Formula; Space group; Method; Elastic constant (C12) [GPa]
Sc4Rh12P; No. 229; ML-r2SCAN; 164
Sr2LaSbO6; Fm-3m; ML-r2SCAN; 72
MnLuVSe4; No. 8; ML-r2SCAN; 34
Ca2YMn2Co4B6; No. 6; ML-r2SCAN; 65
RhPtAg; No. 129; ML-r2SCAN; 113
SnRh5Sc2; No. 139; ML-r2SCAN; 128
YPtGaAl; C2/m; ML-r2SCAN; 72
FeAl6; No. 125; ML-r2SCAN; 60
Se8Rh4Os; Fd-3m; ML-r2SCAN; 72
Pt2Rh; No. 71; ML-r2SCAN; 210
Y4C2OS; No. 65; ML-r2SCAN; 62
Mg7Sc32PtRh40; P4/mmm; ML-r2SCAN; 103